A fitted model's guesses for known or invented materials (not simulated directly):

[ML-DFT (r2SCAN)] Sr₃Ru gate on amorphous Al₂O₃ (remark: a learned potential made the glass; this method failed a lab check): EWF = 3.25 eV
[an ML model of a dielectric-dependent hybrid + spin-orbit coupling] interface of β-Al₁.₂₅Ga₀.₇₅O₃ with β-Al₀.₇₅In₀.₂₅GaO₃, coherently strained to (010)-oriented β-In₀.₂₅Ga₁.₇₅O₃ (remark: this method failed a lab check): electron barrier from β-Al₁.₂₅Ga₀.₇₅O₃ into β-Al₀.₇₅In₀.₂₅GaO₃ = -0.71 eV
[an ML model of a dielectric-dependent hybrid + spin-orbit coupling] interface of β-AlIn₀.₂₅Ga₀.₇₅O₃ with β-Al₁.₅In₀.₂₅Ga₀.₂₅O₃, coherently strained to (001)-oriented β-Ga₂O₃ (remark: this method failed a lab check): hole barrier from β-AlIn₀.₂₅Ga₀.₇₅O₃ into β-Al₁.₅In₀.₂₅Ga₀.₂₅O₃ = 0.16 eV
[ML-r²SCAN+rVV10 with HSE06 band edges] Pd(111) on GeO2(100) (rutile structure): n-SBH = 0.00 eV
[ML-DFT (r2SCAN)] DyCu2Sn (Fm-3m): intrinsic resistivity at 300 K = 15.7 uOhm cm
[ML-DFT (r2SCAN)] orthorhombic Al₂Mn₂Si₅Ge₂O₁₈ (Cccm, no. 66): predicted band-gap energy = 3.16 eV
[ML-DFT (r2SCAN)] solid solution of magnesium in copper at a temperature of 850 K: grain boundary segregation free energy = -0.44 eV
[ML-hybrid DFT (HSE06)] orthorhombic YCdON (Pca2₁, no. 29), vacant Y site (VY) (remark: further charges may be stable): (0/-) thermodynamic transition level above the valence band edge = 1.36 eV
[ML-hybrid DFT (HSE06)] orthorhombic ZnBa₂F₆ (Cmce, no. 64): high-frequency dielectric constant ε∞ = 2.38
[ML-DFT (r2SCAN)] Mn3Si3As6Ru4Rh6 (Fm-3m): heat of formation = -0.53 eV/atom
[ML-r²SCAN+rVV10 with HSE06 band edges] orthorhombic Pd₃S (001) on orthorhombic Rb₂Se₃ (010) (remark: this method failed a lab check): n-SBH = 0.40 eV
[ML-r²SCAN+rVV10] hexagonal Pb₃Hf₅(101̄2) surface (P6₃/mcm, no. 193): work function Φ = 4.16 eV
[ML-hybrid DFT (HSE06)] Pu18Nb2V15Te8 (Pm-3m): predicted band-gap energy = 0.00 eV
[ML-r²SCAN+rVV10 with HSE06 band edges] tetragonal HfSiO₄ (100)/tetragonal CdZnTe₂ (100) [zincblende (110)] stack: hole barrier from HfSiO₄ into CdZnTe₂ = -3.79 eV
[ML-hybrid DFT (HSE06)] orthorhombic Cu₃Cr₁₀S₂O₁₆ (Amm2, no. 38): predicted band-gap energy = 1.91 eV
[ML-DFT (r2SCAN)] rhombohedral Mo₁₂V₈Ca₂NaS₂₆ (R3̄, no. 148): unscreened plasma frequency = 0.74 eV
[ML-DFT (r2SCAN)] tetragonal Pd₂Sb (P4/nmm, no. 129) (remark: without LO-TO splitting): maximum zone-center phonon frequency (no LO-TO splitting) = 191 cm-1
[ML-DFT (r2SCAN)] orthorhombic Nb₂RhMg (Cmcm, no. 63): unscreened plasma frequency = 3.87 eV
[ML-DFT (r2SCAN)] amorphous Al62Mg22Si10Ti6 oxide (remark: a learned potential made the glass): energy of formation = -3.06 eV/atom
[ML-r²SCAN+rVV10 with HSE06 band edges] Ag (001)/LiNbO₃ (112̄0) (lithium niobate type) stack: n-SBH = 0.69 eV
[ML-r²SCAN+rVV10] Pt(111) on Ti-ended Ti3AlC2(0001) (312 MAX structure) (remark: this method failed a lab check): work of separation = 6.12 J/m²
[ML-r²SCAN with HSE06 band edges] orthorhombic CuYS₂ (Pnma, no. 62), O-on-S substitution (OS), in the growth that favours it most (remark: further charges may be stable): E_form (EF at midgap) = 1.14 eV
[ML-r²SCAN+rVV10 with HSE06 band edges] tetragonal ZrH₂ (101) on hexagonal Al₅C₃N (0001) (remark: this method failed a lab check): n-SBH = 0.58 eV
[ML-DFT (r2SCAN)] Hf2Ta5Ti5Ge5B5 (P1), (012) surface: ΔE_ads(NH₃) at the r²SCAN level = -1.55 eV
[ML-DFT (r2SCAN)] monoclinic Au₄Pd₂Hf (C2/m, no. 12): shear modulus = 48.7 GPa
[ML-r²SCAN+rVV10] Pnma Ni3B(011) on Pm-3m Ti3AlC(111) (remark: this method failed a lab check): work of separation = 5.33 J/m²
[ML-DFT (r2SCAN)] hexagonal Ba₆Ca₄Sn₅Sb₁₅Pd₂₀ (P6̄m2, no. 187): unscreened plasma frequency = 3.00 eV
[ML-r²SCAN+U] orthorhombic AlMoAgO₄ (Pnma, no. 62), neutral vacant O site (VO), O-rich: energy of formation = 4.73 eV
[ML-DFT (r2SCAN)] a-MgTaOx (Mg:Ta = 94:6) (remark: a learned potential made the glass): predicted gap with tail states = 3.46 eV
[ML-r²SCAN with HSE06 band edges] orthorhombic GaY₃S₆ (Cmc2₁, no. 36), vanadium-on-Ga substitution (remark: further charges may be stable): (0/-) thermodynamic transition level above the valence band edge = 2.35 eV
[ML-r²SCAN+rVV10] a-Ba₀.₆₅Hf₀.₃₅Ox (remark: a learned potential made the glass): modulus of elasticity = 53 GPa
[ML-DFT (r2SCAN)] tetragonal PtIr₂Nb₃ (P4/mmm, no. 123): predicted band-gap energy = 0.00 eV